Estimates, from a fitted model

For each compound: ML-estimated mean atomic volume [Å³]; ML-estimated formation energy [eV/atom]
rock-salt BaPo: 45 -1.8
ThAg4Se4: 24 -0.74
Pa4S9I8: 32 -1.2
Rb2U2Te3S16: 27 -0.71
UTmS: 22 -1.3
rhombohedral Rb0.06Cs0.94U2O6 (R-3): 18.2 -3.2
HfPaAu2: 20 -0.59
ThS1.8Se0.2: 23 -2.2
K2PaH7: 13.8 -0.38
NpAsS4: 24 -0.9
RbThAgF6 (Pna21): 16.2 -3.3
KPuSiO5: 14.8 -3.1
PuV2: 17.4 -0.01
UH6N2O9: 11.0 -1.1
rhombohedral UHBr (R-3m): 19.8 -1.1
Rb2ThGe6O15: 15.3 -2.3
SrUGeO6: 14.8 -2.9
UB2Rh3 (P6/mmm): 13.0 -0.61
U2CoH16S8F10: 13.2 -1.4
U0.15Ta0.85: 19.3 0.01
ThSn2Te6: 33 -0.61
triclinic LiNpSe2O8 (P-1): 13.7 -1.8
UGdTe: 28 -1.0
KLaPa2O7: 15.5 -3.7
ThSO5: 13.9 -2.8
CeUO4: 14.0 -3.8
KUF6: 16.7 -3.6
U4H9Br2Si: 13.9 -0.68
Th0.97Gd0.03Os2: 19.0 -0.27
H5PuBr8O6: 20 -1.0
U2NiP2Au: 18.2 -0.9
UTeS6: 25 -0.70